Surrogate-model predictions

Q: What does estimated HSE06 give for Te on O's site next to a vacancy of Hf in monoclinic HfO2?
A: The binding energy for E_F pinned at the host's own trapped hole's level is 5.22 eV.

Task: estimate the ML-predicted HSE06 result for the Re_Al-O_i complex in α-Al2O3.
Answer: neutral-state association energy 2.57 eV

Q: What does estimated HSE06 give for an empty Ga lattice site adjacent to the Ni_i defect in beta-Ga2O3 (space group C2/m)?
A: The binding energy (positive if they attract) (Fermi level at the conduction band's bottom) is 2.02 eV.

Q: What does ML-estimated HSE06 give for a complex of a F_Si substitution and Ti on the Si site in 4H-SiC (space group P63mc)?
A: The binding energy in the neutral charge state is 0.9 eV.